Estimated by a model fitted to DFT

Calculations on Te on O's site next to interstitial Cu in monoclinic HfO2 (P21/c) with ML-predicted HSE06 yield an equilibrium binding energy at the host's own trapped hole's level of -3.23 eV.

Calculations on a single Mg atom replacing Ga and Re at a site normally held by Ga side by side in CuAu-I ordered InGaAs2 (P-4m2) (an ordered alloy) with estimated HSE06 yield a binding energy (positive if they attract) (between neutral defects) of 0.75 eV.

Calculations on a nearest-neighbor pair of a vacancy on the W site and Sn substituting for W in 2H-WSe2 (P63/mmc) with ML-HSE06 yield a pair binding energy at total charge -3 of 0.14 eV.

With ML-estimated HSE06, we obtain for the O_i defect and a single W atom replacing La on neighbouring sites in hexagonal La2O3 a binding energy of the pair in charge state -3 of 0.39 eV.

With ML-predicted HSE06, we obtain for a single Y atom replacing Ga as a nearest neighbour of the K_i defect in wurtzite GaN a pair binding energy at total charge +1 of 0.11 eV.

With ML-HSE06, we obtain for a complex of Lu substituting for Zr and C occupying one O site at nearest-neighbour separation in Hf0.5Zr0.5O2 in hafnia's polar orthorhombic form, with Hf and Zr in alternate (001) planes a binding energy (positive if they attract) (C_O(+1) + Lu_Zr(-1) → C_O–Lu_Zr(0)) of 0.36 eV.

With ML-predicted HSE06, we obtain for S on the O site paired with an O atom at an interstitial site in beta-Ga2O3 a charge-neutral pair binding energy of 0.58 eV.

Calculations on B on Ti's site next to interstitial N in rutile TiO2 (P42/mnm) with ML-predicted HSE06 yield a charge-neutral pair binding energy of 2.38 eV.

With ML-predicted r2SCAN, we obtain for Zn_i^0 in bixbyite In2O3 a migration energy of 0.66 eV.

Calculations on a nearest-neighbor pair of a Na_i interstitial and As replacing an Al atom in theta-Al2O3 with surrogate HSE06 (remark: shallow levels aren't counted) yield a transition level above valence band (+3/+2) of 2.51 eV.

With ML-HSE06, we obtain for Nb on Zr's site next to Ti on Zr's site in m-ZrO2 a neutral complex dissociation energy of 0.36 eV.

Calculations on interstitial H next to interstitial Mn in zircon (ZrSiO4) with ML-estimated HSE06 (remark: shallow levels aren't counted) yield a thermodynamic charge transition level (-1/-2) from the valence band of 6.18 eV.

With ML-estimated HSE06, we obtain for the O_P-Te_P pair in zinc-blende InP (F-43m) a binding energy with the Fermi level at the valence band's top of -0.1 eV.

Calculations on interstitial Ge atoms carrying total charge -2 in AlN (wurtzite) with estimated r2SCAN yield a migration enthalpy of 1.66 eV.

With ML-predicted HSE06, we obtain for the Mg_Ge-O_i complex in rutile GeO2 (remark: shallow levels aren't counted) a +1/0 level, VBM-referenced of 0.73 eV.

With ML-estimated r2SCAN, we obtain for the Sb interstitial with charge +5 in LiTaO3 (R3c) (rhombohedral) a migration energy of 3.36 eV.